Estimates, from a fitted model

Columns: ML-estimated bulk modulus [GPa]; ML-estimated room-temperature thermal conductivity [W m⁻¹ K⁻¹]; ML-estimated volume per atom [Å³/atom]; ML-estimated formation enthalpy [eV/atom]; ML-estimated melting point [kelvins]
Zr3.1RhMg1.9 88 12.2 20.7 -0.35 1277
GaOI 29.5 3.50 24.4 -1.5 1089
Ti0.39W0.61B 309 57 10.22 -0.75 3053
EuPd2.85Ir0.15B0.32 133 15.3 16.79 -0.66 1513
Mg2MnH6 66 4.00 7.82 -0.27 1098
Al2Be3Ti6O18 175 4.36 10.65 -3.2 1868
FeAl2H8 53 3.74 8.01 -0.07 775
MnPSe2.99O0.01 33.9 6.7 23.6 -0.51 1083
LiF2 (space group I4/mmm) 33.8 3.52 9.79 -2.0 517
NiZn3MnGeO7 145 3.38 11.56 -1.8 1643
Ag0.96Sb0.04 101 139 17.39 0.00 1109
Ga2NdN3 158 5.9 13.26 -1.0 1823
Pb1.54Sn1.46O4 91 3.35 14.80 -1.6 1446
NiAu2C4N4 22.2 3.41 16.72 0.38 651
scandium orthoarsenate 175 9.3 11.30 -2.6 1714
PtKO2 77 5.7 15.25 -1.2 1369
Re2.92Ni0.08N (space group P-6m2) 397 36.3 12.28 -0.10 2529
TmAgSeO 84 1.54 17.68 -2.1 1648
Pt5SiB2 245 18.3 12.86 -0.39 1427
Ba6HfO8 84 1.31 19.81 -3.1 2112
Ho2O6Te 156 3.59 12.98 -2.9 2253
NiZn2K8P2S12 24.4 1.00 25.7 -1.1 1054
germanium(II) chloride 19.2 1.57 26.0 -0.9 415
Rb2SeBr6 16.1 0.56 32.4 -1.0 875
Co4PrP12 152 8.0 14.24 -0.59 1594
Eu2Te3 42.0 1.39 32.5 -1.6 1526
ScTeBr 24.1 2.66 30.3 -1.6 1354
GeS2O8 (space group P2_13) 42.8 4.16 12.43 -1.5 800
Cu3B4Ba2S11 31.6 1.08 20.3 -0.9 1053
TiNaGe2S6 28.6 1.22 22.0 -0.9 1013
SiB2Cr5 220 18.4 10.27 -0.38 2058
Ca3Al7Cu2 69 46.0 19.41 -0.35 1169